The numbers that follow are not calculations or measurements: all are machine-learned estimates of what the specified method would give. Some random noise has been added.

Based on ML-estimated r²SCAN, the interface segregation energy (lowest-energy interface site minus semiconductor bulk site) for the Li/SiGe(001) heterointerface hosting one Bi atom in place of a host Si atom (remark: an idealized interface) is estimated at -1.6 eV.
The value we adopt for the ML-estimated r²SCAN interfacial segregation energy (energy at the preferred interface site, taking the semiconductor interior as zero) of the Mo_i defect at the interface of Mg2La on Si(111) (remark: an idealized interface) is -1.76 eV.
When one Ta atom in an interstitial position sitting between the Ga2O3 film and the Si(001) surface (remark: an idealized interface; a learned potential made the glass) is treated with ML-estimated r²SCAN, the interfacial dopant segregation energy is about -0.3 eV.
Question: For NbN on Si(001) with O at an interstitial site at the interface (remark: an idealized interface), what is the interface segregation energy (lowest-energy interface site minus semiconductor bulk site) in ML-estimated r²SCAN? Answer: -1.12 eV.
Within the ML-estimated r²SCAN approximation, the segregation energy for interstitial C sitting between the PtGe (MnP type) film and the Si(001) surface (remark: an idealized interface) takes the value -2.35 eV.
Using ML-estimated r²SCAN, we find that the dopant segregation energy (positive if the dopant prefers the semiconductor interior to every interface site) for B occupying one Si site where PdTe meets SiGe(001) (remark: an idealized interface) is -0.2 eV.
For the bulk-to-interface transfer energy (dopant energy at the best interface site minus that in the semiconductor) of substitutional B at the buried interface of HfRu-covered Si(001) (remark: an idealized interface), ML-estimated r²SCAN yields -0.6 eV.
Estimated bulk-to-interface transfer energy (dopant energy at the best interface site minus that in the semiconductor) for an interface between Lu (hcp) and Si(111) containing an interstitial C atom (remark: an idealized interface) (ML-estimated r²SCAN): -3.2 eV.
For substitutional Sb on the Si site placed at the Pd2Si-on-SiGe(110) interface (remark: an idealized interface), ML-estimated r²SCAN gives the segregation energy (energy change on moving the dopant from inside the semiconductor to its most stable interface site) as about -1.0 eV.
With the ML-estimated r²SCAN functional, the segregation energy per atom (most stable interface position minus a position inside the semiconductor) for Ge substituting for Si at the Si(001) face beneath a layer of HfGe2 (C49) (remark: an idealized interface) works out to -0.3 eV.
